# Learned estimates of DFT results

Sr2MnAlS5 [P1], In-for-Mn substitution (In_{Mn}) by an ML model of the study of a defect (r²SCAN+rVV10, against HSE06's band edges) (remark: further charges may be stable) -> defect formation energy for a midgap Fermi level, minimized over the allowed atomic chemical potentials 0.58 eV
Li3AlF6 [Pna21], S-for-F substitution (S_{F}), in the growth that favours it most by ML-r²SCAN with HSE06 band edges (remark: further charges may be stable) -> formation energy ΔE_f with the Fermi level at the center of the bandgap 2.51 eV
SrMg2Bi2 [I-4m2], Bi interstitial (Bi_{i}), in the growth that favours it most by ML-r²SCAN+rVV10 with HSE06 band edges (remark: further charges may be stable) -> formation energy ΔE_f with the Fermi level at the center of the bandgap 1.93 eV
BaMgF4 [Cmcm], Te on F's site, in the growth that favours it most by ML-r²SCAN with HSE06 band edges (remark: further charges may be stable) -> formation energy ΔE_f with the Fermi level at the center of the bandgap 3.22 eV
Ac3In8Cu7Se20 [P4/n], Se vacancy defect (Vac_{Se}), in the growth that favours it most by ML-r²SCAN with HSE06 band edges (remark: further charges may be stable) -> formation energy ΔE_f with the Fermi level at the center of the bandgap 1.31 eV
HgBe4Te2Se2 [P3m1], Te on the Hg site (Te_{Hg}), in the growth that favours it most by ML-r²SCAN+rVV10 with HSE06 band edges (remark: further charges may be stable) -> formation energy ΔE_f with the Fermi level at the center of the bandgap 1.82 eV
BiInS3 [P21/m], Mg-for-Bi substitution (Mg_{Bi}) by an ML model of the study of a defect (r²SCAN+rVV10, against HSE06's band edges) (remark: further charges may be stable) -> defect formation energy for a midgap Fermi level, minimized over the allowed atomic chemical potentials 0.53 eV
Lu2SiO5 [C2/c], Sb-for-O substitution (Sb_{O}), in the growth that favours it most by ML-r²SCAN with HSE06 band edges (remark: further charges may be stable) -> formation energy ΔE_f with the Fermi level at the center of the bandgap 3.86 eV
Mg3BeTe4 [I-42m], Fe on Mg's site, in the growth that favours it most by ML-r²SCAN+rVV10 with HSE06 band edges (remark: further charges may be stable) -> formation energy ΔE_f with the Fermi level at the center of the bandgap 0.52 eV
Ag2CdSiSe2S2 [C2], Mn-for-Si substitution (Mn_{Si}), in the growth that favours it most by ML-r²SCAN with HSE06 band edges (remark: further charges may be stable) -> formation energy ΔE_f with the Fermi level at the center of the bandgap 0.76 eV
BaGa(BO3)F2 [P63/m], Si on B's site, in the growth that favours it most by ML-r²SCAN with HSE06 band edges (remark: further charges may be stable) -> formation energy ΔE_f with the Fermi level at the center of the bandgap 1.00 eV
SiS2 [P21/c], Cl-for-S substitution (Cl_{S}), in the growth that favours it most by ML-r²SCAN with HSE06 band edges (remark: further charges may be stable) -> formation energy ΔE_f with the Fermi level at the center of the bandgap 1.23 eV